formula, method, remark, Ec − EF at the interface [eV]
film of ScNi2 on Cd2SeTe(110), ML-r2SCAN with HSE06 band edges, this method failed a lab check, -0.3
"film of W5Si3 on Si(111), with interfacial N", ML-r2SCAN with HSE06 band edges, this method failed a lab check, 0.5
film of VZn3 on AlN(000-1), ML-r2SCAN with HSE06 band edges, this method failed a lab check, 3.3
film of Mg2Y on diamond(001), ML-r2SCAN with HSE06 band edges, this method failed a lab check, 4.3
"film of WB on Si(111), with interfacial C", ML-r2SCAN with HSE06 band edges, this method failed a lab check, 0.6
film of LuB2 on AlGaN2(000-1), ML-r2SCAN with HSE06 band edges, this method failed a lab check, 0.4
film of Ni3Ga on AlGaN2(000-1), ML-r2SCAN with HSE06 band edges, this method failed a lab check, 2.3
"Hf2Ni on Si(111), with segregated Ba", ML-r2SCAN with HSE06 band edges, this method failed a lab check, 0.4
MgCu2 on 3C-SiC(110), ML-r2SCAN with HSE06 band edges, this method failed a lab check, 0.7
film of VB on ZnS(001), ML-r2SCAN with HSE06 band edges, this method failed a lab check, 1.1
Cr on Si(110), ML-r2SCAN with HSE06 band edges, this method failed a lab check, 0.4
film of Mo8P5 on InGaP2(001), ML-r2SCAN with HSE06 band edges, this method failed a lab check, 0.9